Neural-network predictions for materials that may not exist:

K3YIr2Te6 (space group #5), Ti-for-Y substitution (Ti(Y)) / ML-HSE (remark: further charges may be stable) / (-1/0) charge transition level above the VBM 1.12 eV
Rh(001) on Si-ended Mo3Si(110) (A15 structure) / ML-r²SCAN+rVV10 (remark: this method failed a lab check) / interfacial cleavage energy 4.95 J m-2
GaN (10-10) covered by ZrAs / ML-r²SCAN with HSE06 band edges (remark: this method failed a lab check) / n-type SBH 0.66 eV
non-crystalline La2O3-doped TiO2 (15.6 mol% La2O3) / ML-r²SCAN with HSE06's shift (remark: a learned potential made the glass; this method failed a lab check) / estimated Tauc band gap 4.24 eV
Y3AgAu2 (space group #123), silver–gold anti-site defect pair, charge: 0 / ML-r²SCAN / formation energy of a pair of neighbouring anti-site defects 0.02 eV
Al2O3 (100) (C2/m) deposited on CaMg2As2 (10-11) (P-3m1) / ML-r²SCAN+rVV10 (remark: this method failed a lab check) / work of separation (WoS) 0.58 J m-2
Mo3Si on SiGe(001) / ML-r²SCAN / interfacial energy per unit area (γ_int) 1.48 J m-2
AgMg2InO4 (space group #121), Mn-for-In substitution (Mn(In)), in the growth that favours it most / ML-r²SCAN with HSE06 band edges (remark: further charges may be stable) / formation energy (EF = Eg/2) 0.38 eV